Crystal, Space group, Theory, Absorption cross section per unit volume of a small sphere in water from 400 to 700 nm [μm²/μm³]
cubic Ca2CoSn, #216, ML-r2SCAN, 21.7
MgTa2Rh3, P4/mmm, ML-r2SCAN, 13.9
tetragonal MgRhNi6, #123, ML-r2SCAN, 14.1
monoclinic Y2NiPd2, #12, ML-r2SCAN, 18.2
rhombohedral Mn3V21Sn4O48, #148, ML-r2SCAN, 5.49
orthorhombic IrV2Al4, #65, ML-r2SCAN, 13.2
tetragonal Ca3Mg2Al2Ag3Ir4, #115, ML-r2SCAN, 19.5
orthorhombic La4SiZn3, #25, ML-r2SCAN, 20.5
hexagonal MgSn2Ga6, #191, ML-r2SCAN, 4.58
rhombohedral Zr2NbNi3, #166, ML-r2SCAN, 12.8
trigonal Y3BiSb2, #164, ML-r2SCAN, 11.9
monoclinic Sr3MgZn3Sn, #12, ML-r2SCAN, 25.6
orthorhombic In2Cu2Au3, #65, ML-r2SCAN, 16.5
tetragonal Zr5Te, #123, ML-r2SCAN, 14.4
Ag2MgPt, P2/m, ML-r2SCAN, 25.4
rhombohedral Ho3MgRu2, #155, ML-r2SCAN, 15.5
tetragonal Ca48Ti7Zn8Rh, #123, ML-r2SCAN, 47.3
monoclinic Zr2TiNb4V2Si4C4, #10, ML-r2SCAN, 13.1
hexagonal Hf6SnAs2, #189, ML-r2SCAN, 15.6
trigonal Ti4Rh2In3, #156, ML-r2SCAN, 13.3
tetragonal LaZn2GaC, #123, ML-r2SCAN, 15.4
monoclinic Ba2GaSbAs, #11, ML-r2SCAN+rVV10, 11.1
monoclinic MgZnAg3SnAu9, #11, ML-r2SCAN, 22.9
tetragonal SrPtAl6, #123, ML-r2SCAN, 13.7